At the ML-DFT-HSE06 level, RbGe$_{30}$MoTe$_{8}$Se$_{24}$ (#8) shows an estimated band gap of 0.62 eV.